# Learned estimates of DFT results for known or invented materials

At the ML-HSE06, on the structure from r²SCAN+U level, FePO4 (Pnma) shows an ion-clamped dielectric constant of 3.52.
According to ML-HSE06+SOC, the In0.9375Ga0.0625P/In0.4375Ga0.5625As0.75Sb0.25 heterojunction, pseudomorphic on AlSb(110) (remark: this method failed a lab check) has a barrier height for holes going from the first layer to the second layer of -0.51 eV.
According to ML-r2SCAN, Zr2CuBi (P21/m) has an estimated energy gap of 0.00 eV.
At the ML-r2SCAN level, NaSr5GdMg5S8O4 (Cc) shows a static εr of 13.5.
At the ML-r²SCAN with hybrid band edges level, Al0.8Nd0.2O1.5 deposited on Si (remark: a learned potential made the glass; this method failed a lab check; 4f levels left out) shows a conduction band discontinuity (insulator relative to the semiconductor) of 1.71 eV.
According to ML-r2SCAN, Cu2MoO3 (P21) has a heat of formation of -1.33 eV/atom.
According to ML-r2SCAN, Mg3TiO5 (#55) has an electron band mass of 2.39 m_e.
At the ML-r2SCAN level, V_O[0] in NaCaNbO4 (#63) (μ_O at the O-rich limit) shows a formation energy of 6.03 eV.